formula	method	remark	work of separation [J/m²]
VH₂(111) on top of Ru₇B₃(101̄0)	ML-r2SCAN+rVV10	this method failed a lab check	3.54
I4/mmm Mn2Au(001) on Fm-3m Al(100)	ML-r2SCAN+rVV10	this method failed a lab check	3.30
SrIn₂P₂(0001) on top of YOF(0001)	ML-r2SCAN+rVV10	this method failed a lab check	0.42
CoGe₂(111) on top of NbB(001), coincidence cell 3	ML-r2SCAN+rVV10	this method failed a lab check	3.47
Cu(111) on top of OsP₂(101)	ML-r2SCAN+rVV10	this method failed a lab check	3.06
TiN(100) on top of BAs(110)	ML-r2SCAN+rVV10	this method failed a lab check	0.97
ZrIr₃(100) on top of Ba₃As₂O₈(011̄2)	ML-r2SCAN+rVV10	this method failed a lab check	1.22
Im-3m K(110) on Fm-3m NaBr(100)	ML-r2SCAN+rVV10	this method failed a lab check	0.14
Si₃Ge(112) [diamond structure (110)] on top of ferroelectric orthorhombic HfO₂(100)	ML-r2SCAN+rVV10	this method failed a lab check	1.49
AlB₂(101̄2) on top of Ni(100)	ML-r2SCAN+rVV10	this method failed a lab check	4.33
Ta₃AlC₂(0001) on top of tetragonal PbTiO₃(100)	ML-r2SCAN+rVV10	this method failed a lab check	2.88
Nb₂B₃(010) on top of ScNbO₄(110)	ML-r2SCAN+rVV10	this method failed a lab check	2.18
HfIr₃(110) on top of NaInSe₂(101̄4)	ML-r2SCAN+rVV10	this method failed a lab check	2.27
NdMg₂(111) on top of PrBr₃(101̄0)	ML-r2SCAN+rVV10	this method failed a lab check	0.57
PdCoO₂(011̄2) on top of PbTe(110)	ML-r2SCAN+rVV10	this method failed a lab check	0.90
orthorhombic CaSnO₃(001) on top of InP(111)A, coincidence cell 3	ML-r2SCAN+rVV10	this method failed a lab check	1.30
LaSb(100) on top of ZrW₂(100), coincidence cell 2	ML-r2SCAN+rVV10	this method failed a lab check	2.46
I4/mmm OsAl2(101) on Fm-3m SnF3(100)	ML-r2SCAN+rVV10	this method failed a lab check	1.71
P63/mmc Ru2B3(10-12) on P4/nmm LaCuOSe(101)	ML-r2SCAN+rVV10	this method failed a lab check	1.75
InSe(0001) (P6̄m2) on top of ScPt(110), coincidence cell 3	ML-r2SCAN+rVV10	this method failed a lab check	0.98
LiNbO₂(0001) on top of Cu₂O(110)	ML-r2SCAN+rVV10	this method failed a lab check	1.74
ZrIr₃(111) on top of Mo₃B₂(100)	ML-r2SCAN+rVV10	this method failed a lab check	5.21
Pmn21 Ag3PS4(010) on Pnma Ca2Si(001), fit 4	ML-r2SCAN+rVV10	this method failed a lab check	1.53
Mg(101̄1) on top of YPO₄(100)	ML-r2SCAN+rVV10	this method failed a lab check	0.75
CuAu(101) on top of CaTiO₃(001)	ML-r2SCAN+rVV10	this method failed a lab check	0.90
F-43m InSb(110) on Cmc21 Bi2SiO5(100)	ML-r2SCAN+rVV10	this method failed a lab check	0.86
BeO(101̄0) on top of Ca₂Si(001)	ML-r2SCAN+rVV10	this method failed a lab check	0.95
Nb(110) on top of AlP(110)	ML-r2SCAN+rVV10	this method failed a lab check	2.79
GaSb(100) on top of Bi₂Se₃(0001)	ML-r2SCAN+rVV10	this method failed a lab check	0.38
NbSe₃(101̄) on top of RuGa₂(010)	ML-r2SCAN+rVV10	this method failed a lab check	1.04
Si₂N₂O(110) on top of Ge(100)	ML-r2SCAN+rVV10	this method failed a lab check	1.43
PbBrF(001) on top of BaTiSi₃O₉(0001)	ML-r2SCAN+rVV10	this method failed a lab check	0.58